Machine-learning estimates, not calculations

Crystal & Functional & Remark & Result \\
\hline
hexagonal Co(0001) deposited on hexagonal ZnS(0001)B & estimated r²SCAN+rVV10 & this method failed a lab check: work of separation & interface separation energy 2.1 J/m² \\
Pm-3m LaMg(100) on P4/nmm LaCuOS(102) & estimated r²SCAN+rVV10 & this method failed a lab check: work of separation & interface separation energy 1.59 J/m² \\
Fm-3m CoSi2(110) on Pnnm FeAs2(010) & estimated r²SCAN+rVV10 & this method failed a lab check: work of separation & interface separation energy 2.38 J/m² \\
trigonal TiTe₂(0001) deposited on orthorhombic P(010) & estimated r²SCAN+rVV10 & this method failed a lab check: work of separation & interface separation energy 0.3 J/m² \\
cubic CsF(110) deposited on orthorhombic Zn₂SnO₄(001) [spinel (100)] & estimated r²SCAN+rVV10 & - & interface separation energy 1.28 J/m² \\
Os(0001) on LaGaO3(010) (orthorhombic perovskite structure) & estimated r²SCAN+rVV10 & this method failed a lab check: a work of adhesion's change between two substrates & work of interfacial separation per unit area 2.44 J/m² \\
Bi(0001) on N-ended MoN(11−20) (δ-MoN structure) & estimated r²SCAN+rVV10 & this method has passed no lab check, and failed one on pairs that react & work of interfacial separation per unit area 0.52 J/m² \\
tetragonal CuAu(101) deposited on orthorhombic BaPdS₂(010) & estimated r²SCAN+rVV10 & this method failed a lab check: work of separation & interface separation energy 0.96 J/m² \\
orthorhombic SrHfO₃(001) deposited on cubic MgRh₂O₄(110) & estimated r²SCAN+rVV10 & - & interface separation energy 3.05 J/m² \\
tetragonal CoPt(001) deposited on orthorhombic SrN₆(001) & estimated r²SCAN+rVV10 & this method failed a lab check: work of separation & interface separation energy 1.33 J/m² \\
cubic YPd₃(110) deposited on rhombohedral double perovskite Ba₂BiSbO₆(011̄2) & estimated r²SCAN+rVV10 & this method failed a lab check: work of separation & interface separation energy 1.66 J/m² \\
hexagonal Zr(101̄0) deposited on tetragonal HfH₂(101) & estimated r²SCAN+rVV10 & - & interface separation energy 2.88 J/m² \\
Fm-3m Pt(111) on F-43m InAs(111)A & estimated r²SCAN+rVV10 & this method failed a lab check: work of separation & interface separation energy 2.72 J/m² \\
CsCl-type PrMg(100) deposited on hexagonal ScB₂(101̄1) & estimated r²SCAN+rVV10 & - & interface separation energy 2.22 J/m² \\
hexagonal Ru(0001) deposited on tetragonal CdGeAs₂(110) & estimated r²SCAN+rVV10 & this method failed a lab check: work of separation & interface separation energy 2.8 J/m² \\
I-42d CuBSe2(110) on Fm-3m Li2Se(111) & estimated r²SCAN+rVV10 & - & interface separation energy 0.3 J/m² \\